These calculated values have been blurred a little, so none is exact.

Method: approximate DFT-r2SCAN; property: E_seg (relative to bulk Al0.25Ga0.75As); structure: substitutional P on the As site at the Al0.25Ga0.75As/GaAs(001) interface (0.78 × 10¹⁴ atoms per square centimeter); value: about 0.0 eV.
For F in an interfacial interstitial site of the Ge-on-Si(111) heterostructure (1.95 × 10¹⁴ atoms per square centimeter) (remark: another sort of site lies lower), approximate DFT-HSE06 gives the energy change on moving the impurity from bulk germanium to the interface as -0.04 eV.
For bismuth replacing germanium or silicon at the interface between the Ge layer and the Si0.25Ge0.75(001) substrate (0.79 × 10¹⁴ atoms per square centimeter) (remark: the alloy is an ordered stand-in), approximate DFT-r2SCAN gives the energy change on moving the impurity from bulk germanium to the interface as 0.0 eV.
For In0.25Ga0.75N on GaN(0001) with Cu incorporated interstitially at the interface (2.85 × 10¹⁴ atoms per square centimeter), the E_seg (relative to bulk GaN) expected from approximate DFT-HSE06 is about -0.4 eV.
Within approximate DFT-r2SCAN, the energy change on moving the impurity from bulk silicon to the interface for the Si/Si0.75Ge0.25(001) heterostructure with In replacing an interfacial Ge or Si atom (1.66 × 10¹⁴ atoms per square centimeter) (remark: the alloy is an ordered stand-in) comes to about -0.16 eV.
Within the approximate DFT-HSE06 approximation, the E_seg (relative to bulk AlAs) for substitutional Te on the As site at the AlAs/GaAs(001) interface (1.56 × 10¹⁴ atoms per square centimeter) takes the value about 0.04 eV.
With the approximate DFT-r2SCAN functional, the E_seg (relative to bulk Si0.75Ge0.25) for S in place of Ge or Si at the interface of Si0.75Ge0.25 on Si(110) (0.6×10¹⁴ per cm²) (remark: the alloy is an ordered stand-in) works out to 0.00 eV.
Here the E_seg (relative to bulk Si0.5Ge0.5) for Sn in place of Ge or Si at the interface of Si0.5Ge0.5 on Si(001) (1.69×10¹⁴ per cm²) (remark: the alloy is an ordered stand-in) is given by approximate DFT-r2SCAN as about 0.0 eV.
The table lists the approximate DFT-r2SCAN E_seg (relative to bulk GaSb) for substitutional P on the Sb site at the InAs/GaSb(001) interface (1.33 × 10¹⁴ atoms per square centimeter) as about -0.10 eV.
The value we adopt for the approximate DFT-r2SCAN E_seg (relative to bulk Si0.25Ge0.75) of interstitial copper at the interface of germanium grown on (001)-oriented Si0.25Ge0.75 (1.59 × 10¹⁴ atoms per square centimeter) (remark: another sort of site lies lower; the alloy is an ordered stand-in) is about 0.03 eV.
For substitutional S on the N site at the In0.25Ga0.75N/GaN(0001) interface (2.85 × 10¹⁴ atoms per square centimeter), the approximate DFT-HSE06 E_seg (relative to bulk In0.25Ga0.75N) is about -0.1 eV.
For substitutional As on Ge or Si sites at the Si0.5Ge0.5/Si(111) interface (1.95 × 10¹⁴ atoms per square centimeter) (remark: the alloy is an ordered stand-in), we find the approximate DFT-HSE06 E_seg (relative to bulk Si0.5Ge0.5) to be about -0.11 eV.
The approximate DFT-HSE06 result for the E_seg (relative to bulk Si0.5Ge0.5) of Cu as an interstitial at the interface of Si0.5Ge0.5 on Ge(001) (1.55×10¹⁴ per cm²) (remark: another sort of site lies lower; the alloy is an ordered stand-in) is about -0.03 eV.
